melt-quenched amorphous Ti-Y-O (cation ratio Ti:Y = 91:9) by ML-r2SCAN with HSE06's shift (remark: a learned potential made the glass; this method failed a lab check) -> predicted Tauc-plot optical bandgap 4.04 eV
amorphous Ta52Si42Te6 oxide by ML-r2SCAN with HSE06's shift (remark: a learned potential made the glass; this method failed a lab check) -> predicted Tauc-plot optical bandgap 4.84 eV
melt-quenched amorphous HfAlON (33.7 at.% Hf, 4.2 at.% Al, 39.1 at.% O and 23 at.% N) by ML-r2SCAN with HSE06's shift (remark: a learned potential made the glass; this method failed a lab check) -> predicted Tauc-plot optical bandgap 3.55 eV
amorphous Si89Mg11 oxynitride with 58% N by ML-r2SCAN with HSE06's shift (remark: a learned potential made the glass; this method failed a lab check) -> predicted Tauc-plot optical bandgap 5.02 eV
melt-quenched amorphous SiCaBON (31.7 at.% Si, 5.2 at.% Ca, 2.8 at.% B, 35.6 at.% O and 24.7 at.% N) by ML-r2SCAN with HSE06's shift (remark: a learned potential made the glass; this method failed a lab check) -> predicted Tauc-plot optical bandgap 5.26 eV
amorphous In6Te94 by ML-r2SCAN with HSE06's shift (remark: a learned potential made the glass; this method failed a lab check) -> predicted Tauc-plot optical bandgap 0.51 eV
amorphous Si84Al11B5 oxide by ML-r2SCAN with HSE06's shift (remark: a learned potential made the glass; this method failed a lab check) -> predicted Tauc-plot optical bandgap 7.48 eV
amorphous W51B40Hg9 oxynitride with 58% N by ML-r2SCAN with HSE06's shift (remark: a learned potential made the glass; this method failed a lab check) -> predicted Tauc-plot optical bandgap 2.92 eV
melt-quenched amorphous gallium lutetium niobium oxide (Ga0.73Lu0.16Nb0.11O1.61) by ML-r2SCAN with HSE06's shift (remark: a learned potential made the glass; this method failed a lab check) -> predicted Tauc-plot optical bandgap 4.15 eV
melt-quenched amorphous indium tungsten gallium oxide (In0.71W0.23Ga0.06O1.845) by ML-r2SCAN with HSE06's shift (remark: a learned potential made the glass; this method failed a lab check) -> predicted Tauc-plot optical bandgap 3.38 eV
amorphous Hf35La33Y25Ti7 oxide by ML-r2SCAN with HSE06's shift (remark: a learned potential made the glass; this method failed a lab check) -> predicted Tauc-plot optical bandgap 4.76 eV
amorphous As12Si7Te81 by ML-r2SCAN with HSE06's shift (remark: a learned potential made the glass; this method failed a lab check) -> predicted Tauc-plot optical bandgap 0.65 eV
melt-quenched amorphous S-Ge-Te (19 at.% Ge and 18 at.% Te, balance S) by ML-r2SCAN with HSE06's shift (remark: a learned potential made the glass; this method failed a lab check) -> predicted Tauc-plot optical bandgap 1.51 eV
melt-quenched amorphous Te-Se-Sb (27 at.% Se and 15 at.% Sb, balance Te) by ML-r2SCAN with HSE06's shift (remark: a learned potential made the glass; this method failed a lab check) -> predicted Tauc-plot optical bandgap 0.63 eV
melt-quenched amorphous zirconium hafnium aluminum oxide (Zr0.46Hf0.35Al0.19O1.905) by ML-r2SCAN with HSE06's shift (remark: a learned potential made the glass; this method failed a lab check) -> predicted Tauc-plot optical bandgap 5.28 eV
amorphous Sb44Sc56 by ML-r2SCAN with HSE06's shift (remark: a learned potential made the glass; this method failed a lab check) -> predicted Tauc-plot optical bandgap 2.08 eV
melt-quenched amorphous As-Se-Ge (44 at.% Se and 11 at.% Ge, balance As) by ML-r2SCAN with HSE06's shift (remark: a learned potential made the glass; this method failed a lab check) -> predicted Tauc-plot optical bandgap 1.36 eV
melt-quenched amorphous germanium lead aluminum oxide (Ge0.56Pb0.29Al0.15O1.635) by ML-r2SCAN with HSE06's shift (remark: a learned potential made the glass; this method failed a lab check) -> predicted Tauc-plot optical bandgap 4.14 eV
melt-quenched amorphous tantalum aluminum zirconium oxide (Ta0.65Al0.32Zr0.03O2.165) by ML-r2SCAN with HSE06's shift (remark: a learned potential made the glass; this method failed a lab check) -> predicted Tauc-plot optical bandgap 4.81 eV
melt-quenched amorphous YSrAlON (17.2 at.% Y, 16.8 at.% Sr, 12.6 at.% Al, 37.4 at.% O and 16 at.% N) by ML-r2SCAN with HSE06's shift (remark: a learned potential made the glass; this method failed a lab check) -> predicted Tauc-plot optical bandgap 3.31 eV
amorphous Si76Mg24 oxynitride with 5% N by ML-r2SCAN with HSE06's shift (remark: a learned potential made the glass; this method failed a lab check) -> predicted Tauc-plot optical bandgap 6.26 eV
amorphous Sb48Ge11Se36Te5 by ML-r2SCAN with HSE06's shift (remark: a learned potential made the glass; this method failed a lab check) -> predicted Tauc-plot optical bandgap 0.57 eV
amorphous Zr56Ga32Sc12 oxide by ML-r2SCAN with HSE06's shift (remark: a learned potential made the glass; this method failed a lab check) -> predicted Tauc-plot optical bandgap 5.15 eV
melt-quenched amorphous Ge-Te-Se-Sb (28 at.% Te, 27 at.% Se and 12 at.% Sb, balance Ge) by ML-r2SCAN with HSE06's shift (remark: a learned potential made the glass; this method failed a lab check) -> predicted Tauc-plot optical bandgap 0.70 eV
amorphous Mo68Mg24B8 oxide by ML-r2SCAN with HSE06's shift (remark: a learned potential made the glass; this method failed a lab check) -> predicted Tauc-plot optical bandgap 4.12 eV
melt-quenched amorphous Si-Zr-Ti-O (cation ratio Si:Zr:Ti = 44:30:26) by ML-r2SCAN with HSE06's shift (remark: a learned potential made the glass; this method failed a lab check) -> predicted Tauc-plot optical bandgap 4.54 eV
amorphous Ge29As16S42Ag13 by ML-r2SCAN with HSE06's shift (remark: a learned potential made the glass; this method failed a lab check) -> predicted Tauc-plot optical bandgap 1.10 eV
melt-quenched amorphous Hf-Ga-O (cation ratio Hf:Ga = 83:17) by ML-r2SCAN with HSE06's shift (remark: a learned potential made the glass; this method failed a lab check) -> predicted Tauc-plot optical bandgap 5.34 eV
melt-quenched amorphous hafnium lanthanum zirconium oxide (Hf0.45La0.29Zr0.26O1.855) by ML-r2SCAN with HSE06's shift (remark: a learned potential made the glass; this method failed a lab check) -> predicted Tauc-plot optical bandgap 5.32 eV
melt-quenched amorphous hafnium yttrium calcium titanium oxide (Hf0.56Y0.19Ca0.17Ti0.08O1.735) by ML-r2SCAN with HSE06's shift (remark: a learned potential made the glass; this method failed a lab check) -> predicted Tauc-plot optical bandgap 4.62 eV
melt-quenched amorphous In-Te-Sn (32 at.% Te and 30 at.% Sn, balance In) by ML-r2SCAN with HSE06's shift (remark: a learned potential made the glass; this method failed a lab check) -> predicted Tauc-plot optical bandgap 0.27 eV
melt-quenched amorphous As-Se-Te (33 at.% Se and 25 at.% Te, balance As) by ML-r2SCAN with HSE06's shift (remark: a learned potential made the glass; this method failed a lab check) -> predicted Tauc-plot optical bandgap 1.05 eV